Properties predicted by machine learning for possibly hypothetical materials:

| Formula | Method | Remark | Hole barrier from the first layer into the second [eV] |
|---|---|---|---|
| In₀.₅₆₂₅Al₀.₀₆₂₅Ga₀.₃₇₅As/Al₀.₁₈₇₅Ga₀.₈₁₂₅As₀.₇₅Sb₀.₂₅ heterojunction, coherently strained to (001)-oriented InP | ML-HSE06 with spin–orbit coupling | this method failed a lab check | -0.24 |
| In₀.₁₂₅Al₀.₈₇₅As/In₀.₆₈₇₅Al₀.₁₂₅Ga₀.₁₈₇₅As₀.₆₈₇₅Sb₀.₃₁₂₅ heterojunction, coherently strained to (001)-oriented GaSb | ML-HSE06 with spin–orbit coupling | this method failed a lab check | -0.37 |
| GaAs/Al₀.₆₂₅Ga₀.₃₇₅As₀.₆₂₅Sb₀.₃₇₅ heterojunction, coherently strained to (001)-oriented InP | ML-HSE06 with spin–orbit coupling | this method failed a lab check | 0.12 |
| Hg₀.₃₇₅Cd₀.₀₆₂₅Mg₀.₅₆₂₅S/Al₀.₃₁₂₅Ga₀.₆₈₇₅As₀.₅₆₂₅Sb₀.₄₃₇₅ heterojunction, coherently strained to (001)-oriented InP | ML-HSE06 with spin–orbit coupling | this method failed a lab check | -1.62 |
| In₀.₁₂₅Al₀.₆₈₇₅Ga₀.₁₈₇₅P/Al₀.₆₈₇₅Ga₀.₃₁₂₅As heterojunction, coherently strained to (001)-oriented GaAs | ML-HSE06 with spin–orbit coupling | this method failed a lab check | -0.38 |
| In₀.₈₁₂₅Ga₀.₁₈₇₅As₀.₆₈₇₅P₀.₃₁₂₅/ZnS heterojunction, coherently strained to (001)-oriented In₀.₅Al₀.₅As | ML-HSE06 with spin–orbit coupling | this method failed a lab check | 0.96 |
| Hg0.3125Mg0.6875Se0.9375Te0.0625/In0.6875Al0.3125P on In0.625Al0.375As(001) | ML-HSE06 with spin–orbit coupling | this method failed a lab check | -0.43 |
| Si0.375Ge0.625/Si0.875Ge0.0625Sn0.0625 on Ge(110) | ML-HSE06 with spin–orbit coupling | this method failed a lab check | 0.21 |
| InP/InAs₀.₀₆₂₅P₀.₉₃₇₅ heterojunction, coherently strained to (001)-oriented In₀.₆₂₅Al₀.₃₇₅As | ML-HSE06 with spin–orbit coupling | this method failed a lab check | -0.03 |
| In₀.₂₅Al₀.₆₂₅Ga₀.₁₂₅As/In₀.₅Al₀.₃₇₅Ga₀.₁₂₅P heterojunction, coherently strained to (001)-oriented GaAs | ML-HSE06 with spin–orbit coupling | this method failed a lab check | 0.46 |
| AlAs₀.₃₁₂₅Sb₀.₆₈₇₅/GaAs heterojunction, coherently strained to (001)-oriented InAs | ML-HSE06 with spin–orbit coupling | this method failed a lab check | -0.27 |
| CdSe/In₀.₄₃₇₅Ga₀.₅₆₂₅As heterojunction, coherently strained to (001)-oriented GaAs | ML-HSE06 with spin–orbit coupling | this method failed a lab check | -0.73 |
| Zn₀.₆₈₇₅Cd₀.₃₁₂₅Se/MgS heterojunction, coherently strained to (001)-oriented MgS₀.₄₃₇₅Se₀.₅₆₂₅ | ML-HSE06 with spin–orbit coupling | this method failed a lab check | 1.52 |
| GaP₀.₉₃₇₅Sb₀.₀₆₂₅/Al₀.₈₇₅Ga₀.₁₂₅As₀.₅₆₂₅P₀.₄₃₇₅ heterojunction, coherently strained to (001)-oriented GaP | ML-HSE06 with spin–orbit coupling | this method failed a lab check | 0.35 |
| ZnS₀.₁₈₇₅Te₀.₈₁₂₅/AlP₀.₃₁₂₅Sb₀.₆₈₇₅ heterojunction, coherently strained to (001)-oriented InP | ML-HSE06 with spin–orbit coupling | this method failed a lab check | -0.29 |
| GaAs₀.₃₁₂₅Sb₀.₆₈₇₅/In₀.₂₅Al₀.₇₅As heterojunction, coherently strained to (110)-oriented MgS₀.₈₁₂₅Te₀.₁₈₇₅ | ML-HSE06 with spin–orbit coupling | this method failed a lab check | 1.13 |
| AlAs₀.₅Sb₀.₅/GaAs₀.₁₈₇₅Sb₀.₈₁₂₅ heterojunction, coherently strained to (001)-oriented GaSb | ML-HSE06 with spin–orbit coupling | this method failed a lab check | -0.58 |
| In0.1875Al0.8125P/In0.75Al0.25As0.25P0.75 on GaAs(001) | ML-HSE06 with spin–orbit coupling | this method failed a lab check | -0.50 |
| GaAs0.4375P0.5625/In0.1875Al0.8125P on GaAs(001) | ML-HSE06 with spin–orbit coupling | this method failed a lab check | 0.69 |
| In₀.₂₅Ga₀.₇₅As₀.₆₈₇₅Sb₀.₃₁₂₅/In₀.₁₂₅Al₀.₈₇₅As heterojunction, coherently strained to (001)-oriented In₀.₇₅Ga₀.₂₅P | ML-HSE06 with spin–orbit coupling | this method failed a lab check | 0.90 |
| Si₀.₉₃₇₅Ge₀.₀₆₂₅/Si₀.₃₇₅Ge₀.₆₂₅ heterojunction, coherently strained to (110)-oriented Si | ML-HSE06 with spin–orbit coupling | this method failed a lab check | -0.61 |
| Zn₀.₄₃₇₅Mg₀.₅₆₂₅S₀.₅₆₂₅Se₀.₄₃₇₅/In₀.₅Ga₀.₅As heterojunction, coherently strained to (001)-oriented In₀.₉₆Ga₀.₀₄P | ML-HSE06 with spin–orbit coupling | this method failed a lab check | -1.53 |
| InAs/In0.4375Al0.5625As0.4375P0.5625 on InP(001) | ML-HSE06 with spin–orbit coupling | this method failed a lab check | 0.55 |
| Zn₀.₀₆₂₅Cd₀.₅₆₂₅Mg₀.₃₇₅Te/CdS₀.₁₈₇₅Te₀.₈₁₂₅ heterojunction, coherently strained to (110)-oriented CdTe | ML-HSE06 with spin–orbit coupling | this method failed a lab check | -0.17 |